| Formula | Theory | Remark | Electron barrier [eV] |
|---|---|---|---|
| RuO₂(110)/single-layer PbI₂ junction | ML-r²SCAN+rVV10 with HSE06 band edges | this method failed a lab check | 1.2 |
| Rh(111)/single-layer ZrSe₂ junction | ML-r²SCAN+rVV10 with HSE06 band edges | this method failed a lab check | 0.4 |
| W(100)/single-layer ZrNCl junction | ML-r²SCAN+rVV10 with HSE06 band edges | this method failed a lab check | -0.2 |
| RhTe₂/single-layer Bi₂Te₃ junction | ML-r²SCAN+rVV10 with HSE06 band edges | this method failed a lab check | -0.2 |
| Sn(100)/single-layer antimonene junction | ML-r²SCAN+rVV10 with HSE06 band edges | this method failed a lab check | 0.7 |
| monolayer BiOI on Td-WTe2 | ML-r²SCAN+rVV10 with HSE06 band edges | this method failed a lab check | -0.1 |
| NbS₂/single-layer PtSe₂ junction | ML-r²SCAN+rVV10 with HSE06 band edges | this method failed a lab check | 1.6 |
| monolayer GaSe on TiTe2 | ML-r²SCAN+rVV10 with HSE06 band edges | this method failed a lab check | 1.6 |
| Co(0001)/single-layer PdSe₂ junction | ML-r²SCAN+rVV10 with HSE06 band edges | this method failed a lab check | 1.0 |
| HfSiS/single-layer MoSSe (S side down) junction | ML-r²SCAN+rVV10 with HSE06 band edges | this method failed a lab check | 0.5 |
| Ir(111)/single-layer phosphorene junction | ML-r²SCAN+rVV10 with HSE06 band edges | this method failed a lab check | 0.4 |
| monolayer ZrSe2 on As(01-12) | ML-r²SCAN+rVV10 with HSE06 band edges | this method failed a lab check | 0.2 |
| Cd(10-10)/single-layer ZrS₃ junction | ML-r²SCAN+rVV10 with HSE06 band edges | this method failed a lab check | 0.0 |
| monolayer BiOBr on Au(111) | ML-r²SCAN+rVV10 with HSE06 band edges | this method failed a lab check | -0.1 |
| Ag(110)/single-layer arsenene junction | ML-r²SCAN+rVV10 with HSE06 band edges | this method failed a lab check | 0.5 |
| Ir(111)/single-layer SnS junction | ML-r²SCAN+rVV10 with HSE06 band edges | this method failed a lab check | 1.0 |
| TiN(110)/single-layer PdS₂ junction | ML-r²SCAN+rVV10 with HSE06 band edges | this method failed a lab check | 0.9 |
| Ru(0001)/single-layer ZrS₃ junction | ML-r²SCAN+rVV10 with HSE06 band edges | this method failed a lab check | 0.2 |
| Ir(100)/single-layer BiOI junction | ML-r²SCAN+rVV10 with HSE06 band edges | this method failed a lab check | -0.3 |
| monolayer WSSe (Se side down) on Al(110) | ML-r²SCAN+rVV10 with HSE06 band edges | this method failed a lab check | 0.7 |
| monolayer TiS3 on Ti2CCl2 | ML-r²SCAN+rVV10 with HSE06 band edges | this method failed a lab check | 0.3 |
| TaN(100)/single-layer WSi₂N₄ junction | ML-r²SCAN+rVV10 with HSE06 band edges | this method failed a lab check | 0.1 |
| Ti(0001)/single-layer α-In₂Se₃ (tetrahedral In down) junction | ML-r²SCAN+rVV10 with HSE06 band edges | this method failed a lab check | 0.6 |
| Al(111)/single-layer ZrS₃ junction | ML-r²SCAN+rVV10 with HSE06 band edges | this method failed a lab check | 0.1 |
| Td-MoTe₂/single-layer Bi₂Se₃ junction | ML-r²SCAN+rVV10 with HSE06 band edges | this method failed a lab check | -0.5 |
| Ti₂CCl₂/single-layer MoTe₂ junction | ML-r²SCAN+rVV10 with HSE06 band edges | this method failed a lab check | 1.0 |
| ZrSiSe/single-layer WS₂ junction | ML-r²SCAN+rVV10 with HSE06 band edges | this method failed a lab check | 1.2 |
| AuAl₂(111)/single-layer GaS junction | ML-r²SCAN+rVV10 with HSE06 band edges | this method failed a lab check | 0.6 |
| Sn(101)/single-layer BiOBr junction | ML-r²SCAN+rVV10 with HSE06 band edges | this method failed a lab check | -0.4 |
| Os(0001)/single-layer ZrSe₃ junction | ML-r²SCAN+rVV10 with HSE06 band edges | this method failed a lab check | 0.2 |
| monolayer MoTe2 on Pt(111) | ML-r²SCAN+rVV10 with HSE06 band edges | this method failed a lab check | 0.9 |